# Estimates from a network trained on simulations for possibly hypothetical materials (not simulated directly)

- Ba2Zr7O16 [R-3], F on O's site: ML-r2SCAN with HSE06 band edges (remark: further charges may be stable) charge-state transition level (1+/0) referenced to the VBM 4.92 eV
- amorphous AlSiON (20.5 at.% Al, 17.5 at.% Si, 54.6 at.% O and 7.4 at.% N): ML-r2SCAN (remark: a learned potential made the glass) estimated bandgap with tail states 3.77 eV
- LaPdSn [P-62m]: ML-r2SCAN, quasi-harmonic to first order r2SCAN-calculated average linear thermal expansivity at T = 300 K 13.2 ppm/°C
- triclinic Cs$_4$As$_2$W$_2$S$_3$O$_8$ [P-1]: ML-r2SCAN+rVV10 enthalpy of formation -1.79 eV/atom
- hexagonal YRu$_3$In$_2$ [P6/mmm], (21-31) surface: ML-r2SCAN+rVV10 vacuum work function 4.23 eV
- ScPd$_3$(111) with a silica(110) (I-42d) overlayer: ML-r2SCAN+rVV10 (remark: this method failed a lab check) separation work 2.34 J/m2
- In$_{0.6875}$Ga$_{0.3125}$As$_{0.75}$P$_{0.25}$/In$_{0.8125}$Al$_{0.1875}$As$_{0.0625}$P$_{0.9375}$ heterojunction, coherently strained to (001)-oriented InP: ML-HSE06 with spin–orbit coupling (remark: this method failed a lab check) ΔE$_v$ (In$_{0.6875}$Ga$_{0.3125}$As$_{0.75}$P$_{0.25}$ relative to In$_{0.8125}$Al$_{0.1875}$As$_{0.0625}$P$_{0.9375}$) 0.38 eV
- amorphous Mg-B-Co (30 at.% B and 17 at.% Co, balance Mg): ML-r2SCAN (remark: a learned potential made the glass) density 2.89 g cm⁻³
- monoclinic RaCaSn$_2$O$_6$ [P2$_1$/c], evaluated at temperature T = 300 K: ML-r2SCAN isotopically pure κ$_{ph}$ 3.3 W/mK
- rhombohedral Sc$_4$AsTe$_3$ [R-3m]: ML-r2SCAN+rVV10 bulk modulus B 74 GPa
- BaLa2CoS5 [I4/mcm], Fe on Co's site, in the growth that favours it most: ML-r2SCAN with HSE06 band edges (remark: further charges may be stable) defect formation energy at mid-gap 0.08 eV
- gallium arsenide/In$_{0.375}$Al$_{0.625}$As$_{0.375}$P$_{0.625}$ heterojunction, coherently strained to (001)-oriented GaP: ML-HSE06 with spin–orbit coupling (remark: this method failed a lab check) ΔE$_v$ (GaAs relative to In$_{0.375}$Al$_{0.625}$As$_{0.375}$P$_{0.625}$) 0.60 eV